Estimates for ideal, clean interfaces

With estimated r2SCAN+rVV10, we obtain for SrTiO$_3$ (100) covered by ScGe$_2$ (010) (remark: this method failed a lab check: work of separation) a work of separation W$_{sep}$ of 2.5 J m-2.
With estimated r2SCAN+rVV10, we obtain for Fe$_4$N (111) covered by Bi (01-12) a work of separation W$_{sep}$ of 2.6 J m-2.